Task: estimate the ML-DFT-r2SCAN result for Sr$_{4}$Zn$_{4}$Fe$_{3}$Ag$_{2}$O$_{16}$ (R3m, no. 160).
Answer: shear modulus 48 GPa

Q: What does ML-r2SCAN+rVV10 give for HfCaIr2Pt2 (C222)?
A: The estimated band gap is 0.0 eV.

Task: estimate the ML-r2SCAN+rVV10 result for ML WSSe (S side down) in contact with Td-WTe$_{2}$.
Answer: work of separation without relaxation 0.3 J m-2

Q: What does ML-DFT-r2SCAN give for Y$_{3}$MgIn$_{3}$Pd$_{4}$ (Immm, no. 71)?
A: The bulk modulus B$_{0}$ is 91 GPa.

Task: estimate the ML-DFT-r2SCAN result for Sc4AgAl (C2/m).
Answer: bulk modulus B$_{0}$ 71 GPa

Task: estimate the ML-r2SCAN+rVV10 result for Ho(0001) [P6$_{3}$/mmc] on La$_{2}$O$_{2}$Te(103) [I4/mmm] (remark: this method failed a lab check).
Answer: separation work 1.5 J m-2

Q: What does ML-DFT-r2SCAN give for β-Ga$_{2}$O$_{3}$(100) with a Ba overlayer?
A: The interfacial energy is -4.1 J m-2.

Q: What does ML-r2SCAN+rVV10 give for MnGaF$_{5}$ (C2/c, no. 15)?
A: The formation energy per atom is -2.9 eV atom⁻¹.

Task: estimate the ML-DFT-r2SCAN result for Sc$_{2}$ZnAs (Amm2, no. 38).
Answer: shear modulus 60 GPa

Q: What does ML-r2SCAN+rVV10 give for amorphous Se51Ge27Ta22 oxynitride with 50% N (remark: a learned potential made the glass)?
A: The energy of formation from the elements is -1.2 eV atom⁻¹.

Q: What does ML-r2SCAN on a learned potential's paths give for Nb migration by the interstitial mechanism in Bi2NbO5Cl (P-1) (charge: -1, path: the easiest)?
A: The migration energy barrier is 1.6 eV.

Task: estimate the ML-DFT-r2SCAN result for ordered GdTa$_{0.125}$Nb$_{0.875}$O$_{4}$ (C2, no. 5).
Answer: estimated band gap 4.1 eV

Q: What does ML-r2SCAN+rVV10 give for Sr(001) on Ni2Si(210) (Co2Si structure) (remark: this method failed a lab check)?
A: The ideal work of separation (W$_{sep}$) is 2.1 J m-2.

Q: What does ML-r2SCAN+rVV10 with HSE06 band edges give for a ZrSiSe(001) [P4/nmm] contact on BN(110) [F$\bar{4}$3m] (remark: this method failed a lab check)?
A: The barrier height Φ$_{Bn}$ is 2.6 eV.

Q: What does an ML model of the study of adsorption in HSE06+D4 (starting from r2SCAN's structures) give for the ordered Sr$_{0.75}$Ca$_{0.25}$ReN$_{3}$ (101) surface (C2, no. 5)?
A: The OH adsorption energy (HSE06+D4) is 0.0 eV.

Q: What does ML-r2SCAN+rVV10 give for amorphous 63ZnO–37SiO$_{2}$ (mol%) (remark: a learned potential made the glass)?
A: The volumetric mass density is 4.1 g/cm^3.

Q: What does ML-DFT-r2SCAN give for PdZn on InGaP2(110)?
A: The interfacial energy is 0.8 J m-2.

Q: What does ML-DFT-HSE06 give for LuBi$_{2}$RhO$_{6}$ (R3m, no. 160)?
A: The estimated band gap is 2.7 eV.

Q: What does ML-r2SCAN with hybrid band edges give for a Ge$_{0.8}$Si$_{0.2}$O$_{1.22}$N$_{0.52}$/ML WS$_{2}$ gate stack (remark: a learned potential made the glass; this method failed a lab check)?
A: The conduction-edge offset (Ge$_{0.8}$Si$_{0.2}$O$_{1.22}$N$_{0.52}$ relative to WS$_{2}$) is 0.5 eV.

Q: What does ML-DD-RSH-CAM give for the As$_\text{Se}$ defect in TeSe$_{5}$ (C2, no. 5) (remark: further charges may be stable)?
A: The charge-state transition level (0/1-) referenced to the VBM is 0.4 eV.

Task: estimate the ML-DFT-r2SCAN result for a-Al$_{0.58}$Ge$_{0.29}$Ti$_{0.13}$O$_{1.223}$N$_{0.325}$ (remark: a learned potential made the glass).
Answer: form. energy -2.4 eV atom⁻¹

Q: What does ML-HSE06+SOC give for the junction between Si$_{1-x}$Ge$_{x}$ (x = 0.875) and Hg$_{x}$Zn$_{1-x}$S (x = 0.375), strained to Ge$_{0.9}$Sn$_{0.1}$ (001) (remark: this method failed a lab check)?
A: The barrier height for electrons going from Si$_{0.125}$Ge$_{0.875}$ to Hg$_{0.375}$Zn$_{0.625}$S is -0.4 eV.

Q: What does ML-r2SCAN+U give for Zn3CdFe4S8O32 (C2/m)?
A: The hole effective mass is 32 mₑ.

Task: estimate the ML model of the study of a defect (r2SCAN, against HSE06's band edges, with one trapped carrier's self-interaction removed) result for interstitial H in La3YO6 (R-3) (remark: further charges may be stable).
Answer: formation energy of the defect with the Fermi level at mid-gap, under growth conditions that favour it 0.8 eV

Task: estimate the ML-DD-r2SCANH with spin-orbit coupling result for ordered RaHf$_{0.5}$Zr$_{0.5}$N$_{2}$ (P4/nmm, no. 129).
Answer: estimated band gap 2.2 eV

Task: estimate the ML-DFT-r2SCAN result for the Pt$_{4}$ZnBi (110) surface (Pmc2$_{1}$, no. 26).
Answer: surface energy σ 1.0 J m-2

Q: What does ML-DFT-r2SCAN give for the Y$_{4}$Hf$_{12}$P$_{3}$N$_{14}$ (111) surface (P4mm, no. 99)?
A: The surface energy σ is 1.6 J m-2.

Q: What does ML-DFT-r2SCAN give for Mn$_{5}$Nb$_{5}$Si$_{6}$ (Amm2, no. 38)?
A: The plasma frequency is 1.7 eV.

Q: What does ML-r2SCAN, quasi-harmonic to first order give for Ca$_{2}$As$_{2}$Pd$_{9}$Se$_{3}$ (P$\bar{3}$m1, no. 164)?
A: The r²SCAN orientation-averaged coefficient of linear thermal expansion at 300 K is 15 ×10⁻⁶ K⁻¹.

Task: estimate the ML-r2SCAN+rVV10 result for amorphous Se79W21 oxide (remark: a learned potential made the glass).
Answer: Young's modulus 38 GPa

Q: What does ML-DFT-r2SCAN give for amorphous Al0.49Si0.34Ta0.17OxNy (N/(N+O) = 0.28) (remark: a learned potential made the glass)?
A: The estimated energy gap including band tails is 2.9 eV.

Task: estimate the ML-r2SCAN+U result for the Eu$_{6}$YTi(BO$_{3}$)$_{6}$ (3$\bar{1}$0) surface (P$\bar{1}$, no. 2) (from the bulk band edges).
Answer: IP 2.5 eV